ML-HSE06 gives the (001) facet of NbCu<sub>3</sub>S<sub>10</sub> (P-4m2) (from the bulk band edges) a VBM depth below vacuum of 5.8 eV. ML-r²SCAN gives melt-quenched amorphous CoHfSiB (atomic ratio Co:Hf:Si:B = 66:17:10:7) (remark: a learned potential made the glass) a density (d) of 10.0 g/cc. ML-r2SCAN+rVV10 with HSE06 band edges predicts that the CuScS<sub>2</sub>(11-20)/cubic LaAlO<sub>3</sub>(100) interface has a band offset VBM(film) − VBM(substrate) of 2.9 eV. ML-r2SCAN+rVV10 gives glassy Nb<sub>20.9</sub>Y<sub>10.8</sub>O<sub>68.4</sub> (remark: a learned potential made the glass) a Young's modulus E of 87 GPa. ML-r²SCAN predicts that Rb<sub>2</sub>Mg<sub>2</sub>Be<sub>2</sub>P<sub>2</sub>S<sub>9</sub> (R3) has an ε<sub>∞</sub> (r2SCAN) of 3.9. ML-r²SCAN predicts that NbNiPdSn (I-4m2) has a plasma frequency of 3.2 eV. ML-r2SCAN+rVV10 predicts that glassy GeTeSe (atomic ratio Ge:Te:Se = 36:29:35) (remark: a learned potential made the glass) has an E<sub>form</sub> of -0.1 eV/atom. ML-r²SCAN predicts that the (011) facet of SnNbB<sub>4</sub> (Pbam) has a surface energy γ of 1.5 J m-2. ML-r²SCAN gives a film of W<sub>3</sub>In on amorphous Al<sub>2</sub>O<sub>3</sub> (remark: a learned potential made the glass; this method failed a lab check) an EWF of 4.2 eV. ML-r2SCAN+rVV10 gives GaAsS3 (Pmc21) an E<sub>form</sub> of -0.4 eV/atom. ML-G0W0 with spin-orbit coupling predicts that Ba<sub>3</sub>V<sub>3</sub>Pb<sub>2</sub>SbO<sub>14</sub> (P-1) has a predicted bandgap of 4.4 eV. ML-r2SCAN+rVV10 gives glassy Zr<sub>15.6</sub>Ti<sub>11.4</sub>B<sub>7.6</sub>O<sub>65.4</sub> (remark: a learned potential made the glass) a density (d) of 4.4 g/cc.